## Dy2NpS3 (I4/mmm)
ML-r2SCAN+rVV10 results
elastic shear modulus: 51 GPa